1. Ga2In2Pd3W2 [P-4m2, tetragonal]: ML-r2SCAN predicted VBM–CBM gap 0.00 eV
2. K2PbTe2 [P21/c, monoclinic]: ML-r²SCAN+rVV10 B0 15.2 GPa